the GaSb/In0.25Al0.75As0.625Sb0.375 interface on InP(001) was studied in ML-HSE06 with spin–orbit coupling (remark: this method failed a lab check), where its valence band offset Ev(first layer) − Ev(second layer) equals 0.82 eV. Within ML-HSE06 with spin–orbit coupling, the In0.125Al0.1875Ga0.6875Sb/Al0.3125In0.6875As interface on InAs0.375P0.625(001) (remark: this method failed a lab check) is found to have a valence band offset Ev(first layer) − Ev(second layer) of 0.91 eV.